Machine-learning estimates, not calculations

We ran ML-estimated r²SCAN+rVV10 on the Pd7Se2(001) (P2_1/c)/manganese selenide (100) (Fm-3m) interface (remark: this method failed a lab check: work of separation) and found that its ideal work of separation is 1.46 J/m^2.
When Pnma ZrGe(001) on I4/mcm V5Si3(100) is calculated with ML-estimated r²SCAN+rVV10, the ideal work of separation is 3.5 J/m^2.